Estimates for ideal, clean interfaces

## P42/mnm IrO2(100) on Fd-3m MgCu2(111)
ML-estimated r2SCAN+rVV10 results
work of separation: 4.4 J/m²

## Sr (10-11) (P63/mmc) with a NbGa3 (101) (I4/mmm) overlayer
ML-estimated r2SCAN+rVV10 results
work of separation: 2 J/m²

## RbDyS2 (10-11) (R-3m) with a Cu3Al (001) (Pmmn) overlayer
ML-estimated r2SCAN+rVV10 results
remark: this method failed a lab check: work of separation
work of separation: 0.9 J/m²

## GaAs (111)A (F-43m) with an YSi2 (11-20) (P6/mmm) overlayer
ML-estimated r2SCAN+rVV10 results
remark: this method failed a lab check: work of separation
work of separation: 1.2 J/m²

## CaO2 (001) (I4/mmm) with a La2Si2O7 (011) (P21/c) overlayer
ML-estimated r2SCAN+rVV10 results
work of separation: 0.5 J/m²

## OsP2 (101) (Pnnm) with a ZnTe (110) (F-43m) overlayer
ML-estimated r2SCAN+rVV10 results
work of separation: 1 J/m²

## Sr2TiO4 (001) (I4/mmm) with a K (110) (Im-3m) overlayer
ML-estimated r2SCAN+rVV10 results
remark: this method failed a lab check: work of separation
work of separation: 0.3 J/m²

## SrTiO3 (100) (Pm-3m) with a ThP (100) (Fm-3m) overlayer
ML-estimated r2SCAN+rVV10 results
remark: this method failed a lab check: work of separation
work of separation: 1.3 J/m²

## SrF2 (111) (Fm-3m) with a ZrTe2 (0001) (P-3m1) overlayer
ML-estimated r2SCAN+rVV10 results
remark: this method failed a lab check: work of separation
work of separation: 0.3 J/m²

## Na2Te (110) (Fm-3m) with a Ta6S (100) (C2/c) overlayer
ML-estimated r2SCAN+rVV10 results
remark: this method failed a lab check: work of separation
work of separation: 1 J/m²

## MgMoO4 (110) (C2/m) with a La2Si2O7 (001) (P21/c) overlayer
ML-estimated r2SCAN+rVV10 results
work of separation: 0.7 J/m²

## LaCrO3 (110) (Pnma) with a Mg2PN3 (100) (Cmc21) overlayer
ML-estimated r2SCAN+rVV10 results
work of separation: 1.8 J/m²

## Na (100) (Im-3m) with a NbB2 (10-11) (P6/mmm) overlayer
ML-estimated r2SCAN+rVV10 results
work of separation: 1.2 J/m²

## Nb5Ge3 (101) (I4/mcm) with a BaAg2 (011) (Imma) overlayer
ML-estimated r2SCAN+rVV10 results
work of separation: 1.7 J/m²

## Co2FeSi (111) (Fm-3m) with a NiGe (001) (Pnma) overlayer
ML-estimated r2SCAN+rVV10 results
work of separation: 4.1 J/m²

## PrMg2 (100) (Fd-3m) with a Dy (10-11) (P63/mmc) overlayer
ML-estimated r2SCAN+rVV10 results
work of separation: 2.1 J/m²